# Estimates from a network trained on simulations for possibly hypothetical materials (not first-principles results)

* K2GeTe5 (C2/m): ML-r2SCAN+rVV10 lattice contribution to the thermal conductivity at 300 K (directional average, single isotope per element, r2SCAN + BTE) 0.5 W m⁻¹ K⁻¹
* Tl2PtBrCl3 (Amm2), at 300 K: ML-r2SCAN+rVV10 lattice thermal conductivity without isotope scattering 0.5 W m⁻¹ K⁻¹
* Sr3CaTe4 (Cmmm), T = 300 K: ML-r2SCAN+rVV10 lattice thermal conductivity without isotope scattering 7 W m⁻¹ K⁻¹
* C9H13N3O3 (P-1): ML-r2SCAN lattice contribution to the thermal conductivity at 300 K (directional average, single isotope per element, r2SCAN + BTE) 1.6 W m⁻¹ K⁻¹
* Mg2CdZn2Te5 (I-4m2): ML-r2SCAN lattice contribution to the thermal conductivity at 300 K (directional average, single isotope per element, r2SCAN + BTE) 6 W m⁻¹ K⁻¹
* HfTiNi2GeO8 (Cm), T = 300 K: ML-r2SCAN+U lattice thermal conductivity without isotope scattering 8 W m⁻¹ K⁻¹
* C2H5N5 (P21/c), temperature: 300: ML-r2SCAN lattice contribution to the thermal conductivity at 300 K (directional average, single isotope per element, r2SCAN + BTE) 2.2 W m⁻¹ K⁻¹
* NaSnTe2 (P-1): ML-r2SCAN lattice contribution to the thermal conductivity at 300 K (directional average, single isotope per element, r2SCAN + BTE) 0.6 W m⁻¹ K⁻¹
* BeCd4BPS9 (Pbca): ML-r2SCAN lattice contribution to the thermal conductivity at 300 K (directional average, single isotope per element, r2SCAN + BTE) 1.0 W m⁻¹ K⁻¹
* VO(AsO4) (C2), temperature: 300: ML-r2SCAN lattice contribution to the thermal conductivity at 300 K (directional average, single isotope per element, r2SCAN + BTE) 5 W m⁻¹ K⁻¹
* Mg3SeS2 (Imm2): ML-r2SCAN lattice contribution to the thermal conductivity at 300 K (directional average, single isotope per element, r2SCAN + BTE) 19 W m⁻¹ K⁻¹
* NiSO4 (I41/amd), temperature: 300: ML-r2SCAN lattice contribution to the thermal conductivity at 300 K (directional average, single isotope per element, r2SCAN + BTE) 7 W m⁻¹ K⁻¹